Approximate values from a learned model for materials that may not exist

ML-DFT (r2SCAN) run on TiAu₂Ni₉ in P4/mmm, no. 123 finished: G = 79 GPa
ML-DFT (r2SCAN) run on Sr₅Al₂Ge₃O₁₄ in C2/c, no. 15 finished: G = 63 GPa
ML-HSE06 + SOC run on In₀.₁₈₇₅Al₀.₄₃₇₅Ga₀.₃₇₅As/In₀.₆₈₇₅Al₀.₃₁₂₅As₀.₁₂₅P₀.₈₇₅ heterojunction, (001) orientation, at the in-plane lattice constant of GaSb (remark: this method failed a lab check) finished: barrier height for electrons going from the first layer to the second layer = 0.18 eV
ML-r²SCAN+rVV10 run on amorphous Si82N12H6 at 2.791 g/cm³ (remark: a learned potential made the glass) finished: ΔEf = 0.07 eV atom⁻¹
ML-DFT (r2SCAN) run on Nb₃Rh₂Pt₃ in Pmmm, no. 47 finished: ħω_p = 4.65 eV
ML-r²SCAN with HSE06 band edges run on zircon-type ZrSiO₄, Cr_Zr (remark: further charges may be stable) finished: (0/−) charge transition level above the VBM = 2.15 eV
ML-HSE06 + SOC run on GaAs0.5625Sb0.4375/AlP0.4375Sb0.5625 on In0.344Ga0.656P(001) (remark: this method failed a lab check) finished: barrier height for electrons going from the first layer to the second layer = -0.35 eV
ML-DFT (r2SCAN) run on ZnFe3InAl4TiO15 in C2 finished: G = 86 GPa
ML-r²SCAN+rVV10 with HSE06 band edges run on h-BN monolayer contacted by Nb(110) (remark: this method failed a lab check) finished: n-type Schottky barrier height = 1.95 eV
ML-DFT (r2SCAN) run on (001)-oriented TlInP₂S₆ surface in P1̄, no. 2, from the bulk band edges finished: IP = 5.90 eV
ML-r²SCAN+rVV10 run on Tl₈BaCaTe₆ in I4/m, no. 87 finished: compression modulus = 28.6 GPa
ML-r²SCAN+rVV10 run on amorphous Si74Ba26 oxynitride with 18% N (remark: a learned potential made the glass) finished: density (d) = 3.47 g/cm3
ML-hybrid DFT (HSE06) run on Y2GeSe4 in Pnma, Y on Ge's site (remark: further charges may be stable) finished: (+/0) charge transition level above the VBM = 1.95 eV
ML-r²SCAN+rVV10 run on cubic KMnF₃(100) on a hexagonal TaS₂(0001) substrate (remark: this method failed a lab check) finished: work of separation = 0.66 J/m²
ML-r²SCAN+U+rVV10 run on Ir₂Mo₃O₁₂ in P2₁/c, no. 14 finished: compression modulus = 56 GPa
ML-DFT (PBEsol) run on CeHoZn2Mo2 in P3 finished: G = 39.1 GPa
ML-DFT (r2SCAN) run on amorphous GePTeSe (atomic ratio Ge:P:Te:Se = 13:19:31:37) (remark: a learned potential made the glass) finished: static relative permittivity = 14.6
ML-r²SCAN+rVV10 with HSE06 band edges run on Fm-3m CaO(100) on P-4m2 InGaP2(112) [zincblende (110)] finished: barrier height for holes going from the film to the substrate = -1.67 eV
ML-r²SCAN+rVV10 run on IrCu₂Te₄ bilayer (remark: this method failed a lab check) finished: work of separation = 0.587 J/m²
ML-DFT (PBEsol) run on (101̄4)-oriented Sc₃ReO surface in R3̄c, no. 167 finished: surface energy γ = 1.58 J/m²
ML-r²SCAN+rVV10 run on amorphous In57As26Sn17 oxide (remark: a learned potential made the glass) finished: E-modulus = 98 GPa
ML-DFT (r2SCAN) run on Ag₂CdGeTeS₃ in Cm, no. 8, neutral v_S, sulfur-rich environment finished: formation enthalpy = 1.73 eV
ML-r²SCAN+rVV10 run on amorphous Si₃₁.₅La₃.₈Al₃.₁O₃₈.₂N₂₃.₄ (remark: a learned potential made the glass) finished: E-modulus = 127 GPa
ML-r²SCAN with HSE06 band edges run on Ga₂Se₅ in P2₁2₁2, no. 18, F_Se (remark: further charges may be stable) finished: (+/0) charge transition level above the VBM = 0.77 eV